Machine-learning estimates, not calculations

Calculations on a complex of a S dopant on an O site and a Si dopant on a Ge site in rutile GeO2 with surrogate hybrid DFT (HSE06) yield a binding energy E_b (E_F at midgap, energy cost of separating the pair) of -0.14 eV. With ML-predicted hybrid DFT (HSE06), we obtain for a complex of an As dopant on a Hf site and N at an interstitial site in ferroelectric orthorhombic HfO2 a binding energy E_b (As_Hf^• + N_i^••• → (As_Hf–N_i)^••••, energy cost of separating the pair) of 0.73 eV. With estimated hybrid DFT (HSE06), we obtain for Cd on Zr's site next to Si on Zr's site in monoclinic ZrO2 (P21/c) a binding energy E_b (neutral pair from neutral constituents, energy cost of separating the pair) of 0.96 eV. With ML-predicted hybrid DFT (HSE06), we obtain for a complex of a Zr dopant on a Si site and Fe at an interstitial site in beta-Si3N4 a binding energy E_b (Zr_Si^× + Fe_i^••• → (Zr_Si–Fe_i)^•••, energy cost of separating the pair) of 0.43 eV. Calculations on Ca on Hf's site next to a vacancy of Hf in HfZrO4 (Pc) (an ordered alloy) with ML-predicted hybrid DFT (HSE06) yield a binding energy E_b (neutral pair from neutral constituents, energy cost of separating the pair) of 1.38 eV. With ML-hybrid DFT (HSE06), we obtain for Sr on Al's site next to interstitial Li in θ-Al2O3 (C2/m) a binding energy E_b (Sr_Al^• + Li_i^• → (Sr_Al–Li_i)^••, energy cost of separating the pair) of 0.02 eV. With ML-estimated hybrid DFT (HSE06), we obtain for a complex of a B dopant on a Ga site and a Hf dopant on a Ga site in β-Ga2O3 a binding energy E_b (Fermi level at the host's own trapped hole's level, energy cost of separating the pair) of -0.12 eV. With estimated hybrid DFT (HSE06), we obtain for As on Ti's site next to a vacancy of Ti in anatase TiO2 (I41/amd) a binding energy E_b (As_Ti^• + Vac_Ti^× + h⁺ → (As_Ti–Vac_Ti)^••, energy cost of separating the pair) of 0.8 eV. Calculations on a complex of a S dopant on a Si site and a Sc dopant on a Si site in 4H-SiC (P6_3mc, no. 186) with ML-estimated hybrid DFT (HSE06) yield a binding energy E_b (S_Si^• + Sc_Si′ → (S_Si–Sc_Si)^×, energy cost of separating the pair) of 0.81 eV. Calculations on a complex of a Mn dopant on a Ga site and a Zn dopant on a Ga site in wurtzite GaN with surrogate hybrid DFT (HSE06) yield a binding energy E_b (Mn_Ga^• + Zn_Ga′ → (Mn_Ga–Zn_Ga)^×, energy cost of separating the pair) of 0.67 eV. With ML-hybrid DFT (HSE06), we obtain for a complex of a C dopant on a B site and vanadium at an interstitial site in c-BN a binding energy E_b (C_B′ + vanadium_i′ → (C_B–vanadium_i)′′, energy cost of separating the pair) of 2.77 eV. Calculations on Be on In's site next to interstitial H in bixbyite In2O3 (Ia-3) with ML-hybrid DFT (HSE06) yield a binding energy E_b (Be_In^× + H_i^• → (Be_In–H_i)^•, energy cost of separating the pair) of 0.65 eV.